crystal; symmetry; case; theory; remark; (+1/0) level's depth below the conduction band minimum [eV]
Sr3Mg2Cu2As4; P-3m1, No. 164; Tm atom occupying a Sr lattice site; ML-HSE06 hybrid DFT; "further charges may be stable; 4f levels left out"; 0.09
LiAl3P2Se2; P-4m2, No. 115; P-on-Se antisite; ML-r2SCAN+rVV10 with HSE06 band edges; further charges may be stable; 2.17
PtAu6Ge2O9; Fm-3m, No. 225; Au-on-Pt antisite; ML-DD-RSH-CAM; further charges may be stable; 1.30
SiC; P63mc, No. 186; interstitial H; ML-HSE06 hybrid DFT; further charges may be stable; 1.06